Estimates for ideal, clean interfaces

formula, theory, remark, work of separation [J/m²]
Pt(001) on a wurtzite-structured ZnO(112̄0) substrate, surrogate r2SCAN+rVV10, this method failed a lab check: a work of adhesion's change between two substrates, 1.65